Machine-learning estimates, not calculations

When P-62m CaAgAs(10-10) on R-3m Sb2Te2Se(0001) is calculated with surrogate r2SCAN+rVV10, the work of separation is 0.72 J/m².
When MoC(10-11) covered by WSi2(110) is calculated with surrogate r2SCAN+rVV10, the work of separation is 4.29 J/m².
We ran surrogate r2SCAN+rVV10 on Zr2Ni(110) covered by TbZn(110) and found that its work of separation is 2.92 J/m².
We ran surrogate r2SCAN+rVV10 on Pt2Ge3(100) covered by Co2AlSi2(11-20) and found that its work of separation is 2.74 J/m².
We ran surrogate r2SCAN+rVV10 on Pnma ScAlO3(001) on Pnma GdAlO3(100) and found that its work of separation is 3.68 J/m².
When Zr(0001) covered by TaN(11-20) [P-6m2] is calculated with surrogate r2SCAN+rVV10, the work of separation is 4.41 J/m².
When PtGe(011) covered by AlB2-type YSi2(11-20) is calculated with surrogate r2SCAN+rVV10, the work of separation is 1.67 J/m².
When I4/mmm NbGa3(101) on Pm-3m HoTl(111) is calculated with surrogate r2SCAN+rVV10, the work of separation is 2.66 J/m².
When Pa-3 CuS2(110) on Pnma Sr3SiO(001) is calculated with surrogate r2SCAN+rVV10 (remark: this method failed a lab check: work of separation), the work of separation is 2.18 J/m².
We ran surrogate r2SCAN+rVV10 on Al(100) covered by ScGe2(021) and found that its work of separation is 1.84 J/m².
We ran surrogate r2SCAN+rVV10 on Pnma GdAlO3(110) on P21/c La2Si2O7(001) and found that its work of separation is 2.08 J/m².
We ran surrogate r2SCAN+rVV10 on Pm-3m HfRu(110) on Fm-3m InTe(111) and found that its work of separation is 1.99 J/m².